Estimates, from a fitted model

# ML-estimated highest zone-center phonon frequency [cm^-1]; ML-estimated formation enthalpy [eV atom⁻¹]; ML-estimated Debye temperature [kelvins]; ML-estimated bulk modulus [GPa]
YSe$_{3}$ 249 -1.37 220 48.6
Cu3PtPbO7 659 -0.78 310 137
Na0.98Tl3Cr2Ag0.02O8 (P-3m1) 836 -1.58 260 59
SrGd2PdO5 682 -2.98 370 143
CrGaO$_{2}$ (#166) 646 -1.93 460 131
Ba0.66Eu0.34O 255 -3.01 300 82
FeCr$_{2}$S$_{3.9}$Se$_{0.1}$ 380 -0.72 380 84
Li$_{0.25}$Ag$_{2.75}$SbS$_{3}$ 371 -0.25 140 30.5
FeIrSe3 259 -0.39 230 74
K3LuGe3O9 (Pmn21) 885 -2.37 350 57
Pt$_{0.99}$Pd$_{0.08}$Se$_{1.98}$Ga$_{0.02}$ 235 -0.35 210 53
NaRh(SiS$_{3}$)$_{2}$ 589 -0.88 290 38.0
Ba$_{3}$CdSb$_{2}$O$_{9}$ 762 -2.40 350 114
Nb$_{0.2}$Ta$_{0.8}$Cu$_{3}$S$_{4}$ 426 -0.72 260 44.6
Li$_{2}$ZnMo$_{2}$O$_{8}$ 928 -2.12 370 53
Pd$_{3}$Ho$_{2}$Se$_{2}$ (#166) 212 -1.23 220 93
Cs3PO8 (I-42m) 1043 -1.44 190 28.0
RhGe$_{0.1}$Sn$_{0.9}$ 252 -0.54 310 152
CCl$_{2.85}$Br$_{0.15}$ (#62) 1056 -0.29 170 8.1
LiSn$_{2}$Ga$_{3}$O$_{8}$F$_{2}$ 875 -2.26 480 137
K12Mn2Br6O5 375 -1.85 220 24.7
Mg$_{2}$GaPN$_{4}$ 983 -1.07 730 170
Na$_{2}$NiO$_{5}$S 1200 -1.82 450 64
P2Pd3O8 1118 -1.64 300 41.8